crystalline TaMo gate on Al$_{2}$O$_{3}$, interfacial oxygen 2 nm⁻²
functional: ML-DFT (r2SCAN)
remark: a learned potential made the glass; this method failed a lab check
effective work function (EWF): 4.14 eV

Ba$_{3}$Al$_{4}$S$_{9}$ in P-1, triclinic, Na$_{i}$, optimal growth conditions for forming the defect
functional: ML-r²SCAN with HSE06 band edges
remark: further charges may be stable
formation energy ΔE$_{f}$ with the Fermi level at the center of the bandgap: 0.07 eV